Q: What does ML-r2SCAN+rVV10 shifted to the HSE06 gap give for Cs2ScYS4 in P2/m?
A: The long-wavelength refractive index is 2.22.

Task: estimate the ML-r2SCAN+rVV10 shifted to the HSE06 gap result for Cd1 Mg1 Se2 in I-42d, #122.
Answer: long-wavelength refractive index 2.26